Formula, Space group, Functional, Largest longitudinal d [pC/N]
Tl2MoSe4, P31m, ML-r2SCAN, 30.4
ZnAl2TeS3, #1, ML-r2SCAN+rVV10 and r2SCAN, 2.8
BaSrGeO4, #19, ML-r2SCAN, 0.8
AuGeP, #9, ML-r2SCAN, 2.3
magnesium tin nitride, #33, ML-r2SCAN, 8.2
Ac3LaTe2S2F4, C2, ML-r2SCAN, 7.5
Ba3CaTiWO9, P63mc, ML-r2SCAN, 3.0
Cu4HfS4, #121, ML-r2SCAN, 1.0